| formula | method | remark | electron Schottky barrier [eV] |
|---|---|---|---|
| 1L SnO in contact with Cu$_{3}$Au (111) | ML-r²SCAN+rVV10 with HSE06 band edges | this method failed a lab check | 1.48 |
| 1L antimonene in contact with Nb (100) | ML-r²SCAN+rVV10 with HSE06 band edges | this method failed a lab check | 1.17 |
| 1L GeSe in contact with TiTe$_{2}$ | ML-r²SCAN+rVV10 with HSE06 band edges | this method failed a lab check | 1.62 |
| 1L SnSe$_{2}$ in contact with Os (10$\bar{1}$0) | ML-r²SCAN+rVV10 with HSE06 band edges | this method failed a lab check | 0.39 |
| 1L GeSe in contact with ZrSiS | ML-r²SCAN+rVV10 with HSE06 band edges | this method failed a lab check | 1.45 |
| 1L Bi$_{2}$Te$_{3}$ in contact with Bi (0001) | ML-r²SCAN+rVV10 with HSE06 band edges | this method failed a lab check | -0.73 |
| 1L GaTe in contact with ZrSiS | ML-r²SCAN+rVV10 with HSE06 band edges | this method failed a lab check | 1.21 |
| 1L PdSe$_{2}$ in contact with Ni (100) | ML-r²SCAN+rVV10 with HSE06 band edges | this method failed a lab check | 1.03 |
| 1L arsenene in contact with Pt (110) | ML-r²SCAN+rVV10 with HSE06 band edges | this method failed a lab check | 0.88 |
| 1L BiOCl in contact with 1T-TaSe$_{2}$ | ML-r²SCAN+rVV10 with HSE06 band edges | this method failed a lab check | 0.37 |
| monolayer GaTe on In(101) | ML-r²SCAN+rVV10 with HSE06 band edges | this method failed a lab check | 0.41 |
| 1L BiOCl in contact with Ta (111) | ML-r²SCAN+rVV10 with HSE06 band edges | this method failed a lab check | -0.59 |